| Compound | Symmetry | System | Theory | Remark | E(−/0) - E_VBM [eV] |
|---|---|---|---|---|---|
| Cu1 F1 S1 Sr1 | P4/nmm | Mo incorporated on the Cu sublattice | ML-HSE06 | further charges may be stable | 2.35 |
| As3 Co1 | Im-3 | Cu in an interstitial position | ML-r2SCAN with HSE06 band edges | further charges may be stable | 0.42 |
| As1 Ca1 Li1 | P63/mmc | H in an interstitial position | ML-HSE06 | further charges may be stable | 0.50 |
| Au1 Sc1 Sn1 | F-43m | B incorporated on the Sn sublattice | ML-HSE06 | further charges may be stable | 0.00 |
| O4 P1 Tb1 | I41/amd | N incorporated on the O sublattice | ML-DD-RSH-CAM | further charges may be stable; 4f levels left out | 4.35 |
| Ga1 O4 Ta1 | P2/c | Mg incorporated on the Ga sublattice | ML-r2SCAN with HSE06 band edges | further charges may be stable | 0.95 |
| Al3 N4 Sc1 | Cm | Mg incorporated on the Sc sublattice | ML-r2SCAN with HSE06 band edges | further charges may be stable | 1.11 |
| BaLaAuSeS2 | Cmcm | N on Se's site | ML-r2SCAN+rVV10 with HSE06 band edges | further charges may be stable | 0.50 |
| Hf2 Mg1 S6 Sr1 | C2/m | N incorporated on the S sublattice | ML-r2SCAN with HSE06 band edges | further charges may be stable | 0.34 |
| N4 Si3 | P63/m | antisite Si on the N sublattice | ML-HSE06 | further charges may be stable | 4.19 |
| Cd2 Ge1 P4 Sn1 | I-4 | P-site vacancy | ML-DD-RSH-CAM | further charges may be stable | 0.87 |
| Ca1 Ge1 Sb2 | I-42d | Sb-site vacancy | ML-DD-RSH-CAM | further charges may be stable | 0.15 |
| Al1 Ge2 Mg2 P5 | C2221 | Ru incorporated on the P sublattice | ML-r2SCAN with HSE06 band edges | further charges may be stable | 1.23 |
| Ag3 As2 Na3 | P-3m1 | Na-site vacancy | ML-HSE06 | further charges may be stable | 0.00 |
| Ba2 O3 Sr1 | Immm | Fe incorporated on the Sr sublattice | ML-r2SCAN with HSE06 band edges | further charges may be stable | 3.39 |
| H5 N9 O4 Zn1 | P21/c | H-site vacancy | ML-HSE06 | further charges may be stable | 2.32 |
| Hf1 O8 Sr6 | Fm-3m | N incorporated on the O sublattice | ML-HSE06 | further charges may be stable | 2.47 |
| Ag2InAlTe4 | I-4 | Rh on Te's site | ML-DD-RSH-CAM | further charges may be stable | 0.68 |
| Ac4 Au1 Na1 O8 | Cmmm | Au-site vacancy | ML-HSE06 | further charges may be stable | 1.42 |
| Ag2 Cd1 Ge1 Se3 Te1 | Cm | Li incorporated on the Cd sublattice | ML-r2SCAN+rVV10 with HSE06 band edges | further charges may be stable | 0.05 |
| As1 S3 Sc1 | Pnma | C incorporated on the As sublattice | ML-HSE06 | further charges may be stable | 0.69 |
| MoTe2 | P63/mmc | interstitial Mo | ML-r2SCAN+rVV10 with HSE06 band edges | further charges may be stable | 1.01 |
| Ge1 Se2 | I-42d | F incorporated on the Se sublattice | ML-r2SCAN+rVV10 with HSE06 band edges | further charges may be stable | 1.17 |
| Mg1 O4 W1 | P2/c | C incorporated on the O sublattice | ML-HSE06 | further charges may be stable | 3.23 |